Predictions of a model fitted to DFT for real and hypothetical materials (not simulated directly):

When BaCa2Sn3O9 (P-1, triclinic) is calculated with ML-HSE, the estimated band gap is 3.8 eV.
When Ca8N7 (Fm-3m, cubic) is calculated with ML-r²SCAN, the plasma energy in r2SCAN is 1.2 eV.
When a Ti2Pd3 contact to Ge(111) is calculated with ML-r2SCAN with HSE06 band edges (remark: this method failed a lab check), the electron barrier is 0.6 eV.
We ran ML-r2SCAN+rVV10 on Ba3Bi2 (R-3c, rhombohedral) and found that its hole mass is 1.3 m_e.
We ran ML-r2SCAN+rVV10 on C12H8InN8 (C2/c, monoclinic) and found that its bulk modulus is 15 GPa.
We ran ML-r2SCAN+rVV10 on a-Si0.79Ta0.21O0.56N1.03 (remark: a learned potential made the glass) and found that its Young's modulus is 169 GPa.
When an a-Zn0.5Y0.5O1.27Nd0.32/GaN stack is calculated with ML-r2SCAN with hybrid band edges (remark: a learned potential made the glass; this method failed a lab check; 4f levels left out), the electron barrier is 0.6 eV.
When a-SiO2-Sc2O3-MgO (molar ratio 70.2:19:10.7) is calculated with ML-r²SCAN (remark: a learned potential made the glass), the formation energy is -3.1 eV/atom.
When ErNi2ScO5 (Cmc2_1, orthorhombic) is calculated with ML-r2SCAN+U, the mean electron mass is 4 electron masses.
We ran ML-r2SCAN+rVV10 on the monolayer SnS/Al(110) interface and found that its unrelaxed work of separation is 0.9 J/m².
When C14H15SGe (P-1) is calculated with ML-r2SCAN+rVV10, the mean electron mass is 4 electron masses.
When the (100) facet of ordered spinel Li2MgMn3O8 is calculated with ML-r²SCAN, the ionization potential is 5.7 eV.
When the (210) surface of WMnFeAl (F-43m) is calculated with ML-r²SCAN, the surface energy is 3.5 J/m².
When the (112) facet of Y2Cu3AuAl4 (P-4m2, tetragonal) is calculated with ML-BEEF-vdW, on RPBE's structures, the adsorption energy of CO by BEEF-vdW is -1.1 eV.
When Cs4MgZn3Pt2S8 (P63mc) is calculated with ML-r²SCAN, the electronic permittivity by r2SCAN is 5.0.
We ran ML-r2SCAN with HSE06 band edges on a NbGa3 contact to ZnTe(001) (remark: this method failed a lab check) and found that its electron barrier is 1.1 eV.
When K2Sn2S5 (C2/c, monoclinic) is calculated with ML-HSE, the electronic permittivity is 4.8.
When an Ir(111) coating on Ga2O3(01−12) (corundum structure) is calculated with ML-r2SCAN+rVV10 (remark: this method failed a lab check), the work of separation is 1.8 J/m².
When S at the As position in CaIn2As2 (P6_3/mmc, hexagonal) is calculated with ML-DD-RSH-CAM (remark: further charges may be stable), the transition level above valence band (+1/0) is 0.6 eV.
When Rb2Rh2O(BO3)2 (P2_1/c, monoclinic) is calculated with ML-r²SCAN, the energy of formation is -1.8 eV per atom.
When a-Bi2O3-PbO-Y2O3 (molar ratio 40.9:48.5:10.6) is calculated with ML-r2SCAN with HSE06's shift (remark: a learned potential made the glass; this method failed a lab check), the estimated Tauc gap is 2.9 eV.
When the (01-15) facet of YbIn (R-3m, rhombohedral) is calculated with ML-RPBE, the adsorption energy of S by RPBE is -2.4 eV.
We ran ML-r²SCAN on largely disordered PtTi on an a-HfSiO4 substrate (remark: a learned potential made the glass) and found that its unrelaxed work of separation is 2.8 J/m².
We ran ML-HSE06 on a learned potential's paths on Be migration by the vacancy mechanism in BeO (Fm-3m) (charge: 2, path: the easiest) and found that its migration barrier is 1.5 eV.
We ran ML-r2SCAN+rVV10 on C14H10N2O5Mn (P2/c) and found that its hole mass is 21 m_e.
We ran ML-r2SCAN with HSE06 band edges on a LaRh3 contact to 6H-SiC(0001) (remark: this method failed a lab check) and found that its electron barrier is 1.2 eV.
When Hg3Bi2P4 (P1, triclinic) is calculated with ML-r2SCAN+rVV10, the shear modulus is 18 GPa.
When the (114) facet of Ni9Ga2S2 (I-4m2, tetragonal) is calculated with ML-r²SCAN, the work function is 4.9 eV.
We ran ML-r²SCAN on a-SnO2-TiO2-SiO2 (23 mol% TiO2 and 10 mol% SiO2, balance SnO2) (remark: a learned potential made the glass) and found that its static dielectric constant is 15.
We ran ML-r2SCAN+rVV10 on a-Si0.71Ti0.22Al0.07O0.15N1.21 (remark: a learned potential made the glass) and found that its density is 3.3 g/cm³.
When BeTeHBrO4 (P3m1, trigonal) is calculated with ML-r2SCAN+rVV10, the bulk modulus is 42 GPa.
We ran ML-r2SCAN+rVV10 on FrLaCdSe3 (P3, trigonal) and found that its energy of formation is -1.6 eV per atom.